Surrogate-model predictions

At the ML-r2SCAN+rVV10 level, the cubic Na (100)/cubic InAs (110) interface (remark: this method failed a lab check: work of separation) shows a work per unit area to separate the interface into two free surfaces of 1 J/m2.

At the ML-r2SCAN+rVV10 level, the hexagonal MgB2 (10-11)/cubic YbHg (100) interface shows a work per unit area to separate the interface into two free surfaces of 2.01 J/m2.

According to ML-r2SCAN+rVV10, the cubic YAg (111)/cubic Pb (100) interface has a work per unit area to separate the interface into two free surfaces of 1.78 J/m2.

At the ML-r2SCAN+rVV10 level, the rhombohedral SrCeN2 (10-14)/orthorhombic NaMgF3 (101) interface shows a work per unit area to separate the interface into two free surfaces of 1.89 J/m2.

According to ML-r2SCAN+rVV10, R-3c Zr3O(10-11) on I4/mmm Sr2TiO4(001) (remark: this method failed a lab check: work of separation) has a work per unit area to separate the interface into two free surfaces of 1.47 J/m2.

According to ML-r2SCAN+rVV10, the rhombohedral Pd20Te7 (01-12)/tetragonal Ta2B (101) interface has a work per unit area to separate the interface into two free surfaces of 3.96 J/m2.

At the ML-r2SCAN+rVV10 level, the orthorhombic TlAgTe (100)/trigonal CaMg2Bi2 (0001) interface shows a work per unit area to separate the interface into two free surfaces of 0.71 J/m2.

At the ML-r2SCAN+rVV10 level, the hexagonal WSe2 (0001)/tetragonal LaOF (001) interface shows a work per unit area to separate the interface into two free surfaces of 0.28 J/m2.